Machine-learning estimates, not calculations

crystal	functional	remark	result
tetragonal Sn (100) grown on rhombohedral SbI<sub>3</sub> (0001)	estimated r2SCAN+rVV10	this method failed a lab check: work of separation	separation work 0.32 J/m2
cubic ThTe (110) grown on tetragonal CuGaSe<sub>2</sub> (110)	estimated r2SCAN+rVV10	this method failed a lab check: work of separation	separation work 1.55 J/m2
tetragonal V<sub>5</sub>Si<sub>3</sub> (101) grown on tetragonal MoSi<sub>2</sub> (101)	estimated r2SCAN+rVV10	-	separation work 3.99 J/m2
hexagonal Ti (10-10) grown on tetragonal Sr<sub>4</sub>As<sub>2</sub>O (001)	estimated r2SCAN+rVV10	this method failed a lab check: work of separation	separation work 1.84 J/m2
K (110)/C-terminated antiperovskite-type Ti<sub>3</sub>AlC (001) stack	estimated r2SCAN+rVV10	this method has passed no lab check, and failed one on pairs that react	ideal work of separation (W<sub>sep</sub>) 0.72 J/m2
trigonal Ti<sub>3</sub>O (10-10) grown on cubic Ge (111)	estimated r2SCAN+rVV10	this method failed a lab check: work of separation	separation work 3.01 J/m2
cubic TiRe (110) grown on hexagonal BaAg<sub>5</sub> (11-21)	estimated r2SCAN+rVV10	-	separation work 2.56 J/m2
P4/mmm MnIr(110) on P-62m TaN(10-11)	estimated r2SCAN+rVV10	-	separation work 3.58 J/m2
tetragonal FePt (101) grown on cubic GaP (110)	estimated r2SCAN+rVV10	this method failed a lab check: work of separation	separation work 2.24 J/m2
tetragonal Ni<sub>3</sub>P (110) grown on tetragonal RuO<sub>2</sub> (110)	estimated r2SCAN+rVV10	-	separation work 1.65 J/m2
Cmcm Sr2Ta2O7(010) on P4mm BaTiO3(100)	estimated r2SCAN+rVV10	-	separation work 1.42 J/m2
orthorhombic WTe<sub>2</sub> (001) grown on orthorhombic Y<sub>3</sub>Ge<sub>4</sub> (001)	estimated r2SCAN+rVV10	-	separation work 0.82 J/m2